Calculated results with some random noise added

crystal	space group	system	theory	remark	result
α-quartz silica	-	pair made of a substitutional carbon impurity at the silicon site and a substitutional hafnium impurity at the silicon site	approximate HSE06	C_Si–Hf_Si can rearrange into a lower defect	binding energy (positive if they attract) (between neutral defects) 1.34 eV
wurtzite gallium nitride	P6_3mc	pair made of a substitutional arsenic impurity at the nitrogen site and a substitutional indium impurity at the gallium site	approximate HSE06	-	binding energy (positive if they attract) (between neutral defects) -0.02 eV
4H-silicon carbide	-	pair made of a substitutional titanium impurity at the silicon site and a vacancy on the silicon sublattice	approximate HSE06	Ti_Si–v_Si(0) can rearrange into a lower defect; Ti_Si–v_Si can rearrange into a lower defect; v_Si can rearrange into a lower defect	binding energy (positive if they attract) (between neutral defects) -0.02 eV
wurtzite aluminum nitride	P6_3mc	pair made of a substitutional boron impurity at the aluminum site and a vacancy on the nitrogen sublattice	approximate HSE06	B_Al–v_N can rearrange into a lower defect	binding energy (positive if they attract) (B_Al(0) + v_N(+2) → B_Al–v_N(+2)) 1.32 eV
cubic indium oxide	-	pair made of a substitutional tin impurity at the indium site and a substitutional zirconium impurity at the indium site	approximate HSE06	-	binding energy (positive if they attract) (between neutral defects) -0.5 eV
diamond cubic silicon	Fd-3m	pair made of substitutional boron and a silicon interstitial	approximate HSE06	-	binding energy (positive if they attract) (Fermi level at mid-gap) 1.18 eV
zincite (zinc oxide)	-	pair made of a substitutional copper impurity at the zinc site and a vacancy on the zinc sublattice	approximate HSE06	-	binding energy (positive if they attract) (Cu_Zn(0) + v_Zn(0) → Cu_Zn–v_Zn(0)) 0.46 eV
zinc-blende GaAs	F-43m	Be on Ga's site next to Ga on As's site	approximate HSE06	-	binding energy (positive if they attract) (Be_Ga(-1) + Ga_As(+1) + h⁺ → Be_Ga–Ga_As(+1)) 0.71 eV
alpha-Al2O3	R-3c	C on O's site next to La on Al's site	approximate HSE06	C_O–La_Al(-2) has rearranged away from the named sites	binding energy (positive if they attract) (Fermi level at the conduction band's bottom) -0.22 eV
monoclinic HfO2	P21/c	Mg on Hf's site next to N on O's site	approximate HSE06	the host may rearrange around Mg_Hf–N_O(+5); Mg_Hf–N_O(+5) may not be converged; the host may rearrange around Mg_Hf(+1)	binding energy (positive if they attract) (Mg_Hf(+1) + N_O(+4) → Mg_Hf–N_O(+5)) 2.04 eV
β-Ga2O3	C2/m	Mg on Ga's site next to a vacancy of O	approximate HSE06	-	binding energy (positive if they attract) (between neutral defects) 2.31 eV
HfZrO4	Pc	Sr on Hf's site next to Sr on Hf's site, an ordered alloy	approximate HSE06	the host may rearrange around Sr_Hf–Sr_Hf(0)	binding energy (positive if they attract) (Sr_Hf(0) + Sr_Hf(0) → Sr_Hf–Sr_Hf(0)) 0.75 eV
rhombohedral lanthanum aluminate	R-3c	pair made of a substitutional nitrogen impurity at the oxygen site and a vacancy on the lanthanum sublattice	approximate HSE06	-	binding energy (positive if they attract) (N_O(+3) + v_La(-1) → N_O–v_La(+2)) 3.89 eV
cassiterite (tin dioxide)	-	pair made of hydrogen in an interstitial position and hydrogen in an interstitial position	approximate HSE06	-	binding energy (positive if they attract) (H_i(+1) + H_i(+1) → H_i–H_i(+2)) -0.18 eV